Surrogate-model predictions

According to ML-estimated hybrid DFT (HSE06), F on O's site next to Ni on Sc's site in cubic Sc2O3 in Ia-3 (remark: shallow levels aren't counted) has a trap level E_t − E_v (−1/−2) of 5.16 eV.
According to surrogate hybrid DFT (HSE06), a substitutional hafnium impurity at the gallium site complexed with a substitutional fluorine impurity at the nitrogen site in α-GaN (remark: shallow levels aren't counted) has a trap level E_t − E_v (+3/+1) of 1.89 eV.
According to ML-estimated hybrid DFT (HSE06), Nb on Mg's site next to interstitial Mg in MgO in Fm-3m (remark: shallow levels aren't counted) has a trap level E_t − E_v (0/−1) of 6.27 eV.
At the estimated hybrid DFT (HSE06) level, a substitutional fluorine impurity at the oxygen site complexed with a substitutional chlorine impurity at the oxygen site in rutile O2Ti in P4_2/mnm (remark: shallow levels aren't counted) shows a trap level E_t − E_v (+4/+2) of 0.39 eV.
According to estimated hybrid DFT (HSE06), a substitutional bromine impurity at the oxygen site complexed with a substitutional aluminum impurity at the silicon site in low quartz (O2Si) (remark: shallow levels aren't counted) has a trap level E_t − E_v (+1/0) of 0.63 eV.
At the estimated hybrid DFT (HSE06) level, a substitutional tin impurity at the silicon site complexed with a substitutional arsenic impurity at the nitrogen site in β-N4Si3 (remark: shallow levels aren't counted) shows a trap level E_t − E_v (0/−2) of 3.98 eV.
According to ML-hybrid DFT (HSE06), a carbon-site vacancy complexed with a substitutional phosphorus impurity at the carbon site in 4H-CSi (remark: shallow levels aren't counted) has a trap level E_t − E_v (0/−1) of 2.23 eV.
At the ML-predicted hybrid DFT (HSE06) level, a substitutional sulfur impurity at the oxygen site complexed with a substitutional indium impurity at the zirconium site in HfO4Zr in Pc (an ordered alloy) (remark: shallow levels aren't counted) shows a trap level E_t − E_v (+7/+5) of 0.63 eV.